Surrogate-model predictions

compound & method & remark & work per unit area to separate the interface into two free surfaces [J m-2] \\
\hline
hexagonal HfB$_{2}$(10-11)/cubic TiPtSn(110) & ML-r2SCAN+rVV10 & this method failed a lab check: work of separation & 3.24 \\
bcc Nb(100)/cubic OsSi(100) & ML-r2SCAN+rVV10 & this method failed a lab check: work of separation & 5.28 \\
Pnma Co2Si(101) on P-62m CaAgP(10-10) & ML-r2SCAN+rVV10 & this method failed a lab check: work of separation & 3.07 \\
P42/mnm IrO2(110) on Fm-3m Ni(100) & ML-r2SCAN+rVV10 & - & 2.94 \\
Cmmm Nb5B6(010) on Fm-3m Na2Se(110) & ML-r2SCAN+rVV10 & this method failed a lab check: work of separation & 1.22 \\
hexagonal TaB$_{2}$(10-11)/tetragonal Ta$_{2}$Si(211) & ML-r2SCAN+rVV10 & - & 3.86 \\
orthorhombic FeAl$_{6}$(100)/B2 TiTc(110) & ML-r2SCAN+rVV10 & - & 3.81 \\
orthorhombic Nb$_{5}$B$_{6}$(010)/cubic TiC(100) & ML-r2SCAN+rVV10 & - & 3.68 \\